Learned estimates of DFT results for possibly hypothetical materials (not simulated directly)

[ML-r2SCAN+rVV10] Pb7SnI12 (R-3, No. 148): hole effective mass mp* = 0.91 m_e
[ML-r2SCAN] Y2NiCuC (P4/mmm, No. 123): estimated band-gap energy = 0.00 eV
[ML-r2SCAN] Cu3As2O6 (P6_3/mcm, No. 193): estimated band-gap energy = 0.00 eV
[ML-r2SCAN+rVV10] Ho2Mn3Co2B3 (Pca2_1, No. 29): modulus of rigidity = 96 GPa
[ML-r2SCAN] Y3Ni4Sn4 (Ima2, No. 46), (310) surface: work function Φ = 3.90 eV
[ML-r2SCAN] La6RuRh2Pd (R3, No. 146), (01-15) surface: meta-GGA (r2SCAN) adsorption energy for *C = 2.26 eV
[ML-r2SCAN] Hf2In (I4/mmm, No. 139), neutral indium vacancy, In-rich limit: E_f = 2.60 eV
[ML-r2SCAN+rVV10 with HSE06 band edges] V3Sn(100) deposited on cubic C(111) (remark: this method failed a lab check): φBn = 3.94 eV
[ML-r2SCAN] Si31C33 (P-43m, No. 215): modulus of rigidity = 203 GPa
[ML-r2SCAN] K2CdH4 (Pnma, No. 62): high-frequency dielectric constant = 2.93
[ML-DD-r2SCANH with spin-orbit coupling] MgBeCd6S8 (R3m, No. 160): estimated band-gap energy = 3.03 eV
[ML-r2SCAN] Cs2NiFe(CO)6 (Fm-3m, No. 225), temp. 300 K: lattice thermal conductivity without isotope scattering = 1.12 W m⁻¹ K⁻¹
[an ML model of a learned potential] a-SiSrON (33.8 at.% Si, 5.1 at.% Sr, 37.9 at.% O and 23.2 at.% N): density = 2.89 g cm⁻³
[ML-r2SCAN+rVV10] a-P-Co (31 at.% Co, balance P, mass density 2.281 g cm⁻³) (remark: a learned potential made the glass): Young's modulus E = 124 GPa
[ML-r2SCAN] Pd3Nb/ZrO2 (remark: a learned potential made the glass; this method failed a lab check): effective metal work function = 4.42 eV
[ML-r2SCAN] Ag2MnCr2Se6 (C2/m): estimated band-gap energy = 0.05 eV
[ML-HSE06] AgTi3O2N4H3 (P-1, No. 2): estimated band-gap energy = 2.44 eV
[ML-HSE06] Cu2NaMnO4 (P2_1/m, No. 11), (201) surface, from the bulk band edges: ionisation energy = 5.56 eV
[ML-r2SCAN] MgZnSn (F-43m, No. 216), (100) surface: work function Φ = 4.03 eV
[ML-r2SCAN+rVV10] Cs2TeSe3 (P2_1/c, No. 14), (001) surface: ionisation energy = 4.59 eV
[ML-r2SCAN] SrHgBr4 (I4_1/a, No. 88): electronic part of the relative permittivity at the r²SCAN level = 4.03
[ML-r2SCAN+rVV10] La2AsO (Cmcm, No. 63), neutral arsenic vacancy, As-rich limit: E_f = 4.29 eV
[ML-r2SCAN+rVV10 with HSE06 band edges] c-BN(100) with an ErNiSb(110) overlayer (remark: 4f levels left out): valence band offset ΔEv (positive if lower in BN) = 2.36 eV
[ML-r2SCAN with hybrid band edges] film of Lu0.7In0.3O1.5 on GaN (remark: a learned potential made the glass; this method failed a lab check): conduction band offset ΔEc (positive if lower in GaN) = -0.08 eV